Machine-learning estimates, not calculations

{"formula": "BN", "sg": "P63/mmc", "case": "Ru migration by the interstitial mechanism, hexagonal, charge 0", "xc": "surrogate r2SCAN", "migration barrier [eV]": 0.36}
{"formula": "4H-SiC", "case": "vacancy-assisted diffusion of substitutional Sc on C sites, charge state +3", "xc": "ML-r2SCAN", "migration barrier [eV]": 5.02}
{"formula": "Cu2O", "sg": "Pn-3m", "case": "Hf migration by the interstitial mechanism, cuprite, charge +4", "xc": "surrogate r2SCAN", "migration barrier [eV]": 1.07}
{"formula": "Si3N4", "sg": "P63/m", "case": "Hf migration by the interstitial mechanism, β-phase, charge 0", "xc": "ML-predicted r2SCAN", "migration barrier [eV]": 0.71}
{"formula": "GaN", "sg": "P63mc", "case": "As migration by the interstitial mechanism, wurtzite, charge +1", "xc": "ML-predicted r2SCAN", "migration barrier [eV]": 1.15}
{"formula": "hexagonal La₂O₃", "case": "vacancy-assisted diffusion of substitutional Ba on La sites, charge state -4", "xc": "ML-predicted r2SCAN", "migration barrier [eV]": 2}
{"formula": "bulk 2H-WSe₂", "case": "diffusion of interstitial Hf, charge state +2", "xc": "ML-estimated HSE06", "migration barrier [eV]": 1.92}
{"formula": "rock-salt MgO", "case": "diffusion of interstitial Cu, charge state +2", "xc": "ML-predicted r2SCAN", "migration barrier [eV]": 0.71}
{"formula": "α-quartz GeO₂", "case": "diffusion of interstitial B, charge state -1", "xc": "estimated HSE06", "migration barrier [eV]": 2.25}
{"formula": "β-Ga₂O₃", "case": "vacancy-assisted diffusion of substitutional Br on O sites, charge state +1", "xc": "estimated HSE06", "migration barrier [eV]": 3.82}
{"formula": "rhombohedral LiTaO₃", "case": "vacancy-assisted diffusion of substitutional Br on O sites, charge state +3", "xc": "ML-estimated r2SCAN", "migration barrier [eV]": 2.19}
{"formula": "diamond-cubic C", "case": "diffusion of interstitial Ba, charge state +2", "xc": "ML-r2SCAN", "migration barrier [eV]": 3.9}
{"formula": "bixbyite Sc₂O₃", "case": "diffusion of interstitial Sb, charge state +5", "xc": "ML-predicted r2SCAN", "migration barrier [eV]": 2.5}
{"formula": "diamond-cubic Si", "case": "diffusion of interstitial Au, charge state 0", "xc": "estimated HSE06", "migration barrier [eV]": 0.33}
{"formula": "rutile TiO₂", "case": "diffusion of interstitial H, charge state -1", "xc": "estimated HSE06", "migration barrier [eV]": 0.76}
{"formula": "ZnTe", "sg": "F-43m", "case": "C migration by the vacancy mechanism, zinc-blende, on Zn's site, paired with a vacancy of Zn, charge 0", "xc": "surrogate r2SCAN", "migration barrier [eV]": 2.18}